formula, space group, case, method, remark, result
SrTa3O8, P21/c, tantalum self-interstitial, ML-r²SCAN with HSE06 band edges, further charges may be stable, transition level above valence band (+1/0) 0.86 eV
Y4Pd3Sn, Pmm2, -, "ML-r²SCAN, quasi-harmonic to first order", -, mean linear thermal expansion at 300 K by r2SCAN 11.9 10⁻⁶/K